# ML estimates for known or invented materials (not first-principles results)

Formula & Space group & Functional & Remark & Estimated VBM–CBM gap [eV] \\
\hline
LaDy2AgO5 (lanthanum dysprosium silver oxide) & #73 & an ML model of an optimally tuned hybrid & 4f levels left out & 4.0 \\
Cd2Se3 (cadmium selenide) & #62 & ML-HSE06 & - & 1.3 \\
CsLaSe2O8 & #147 & ML-HSE06 & - & 6.3 \\
TeCrO6 & #19 & ML-HSE06 & - & 3.4 \\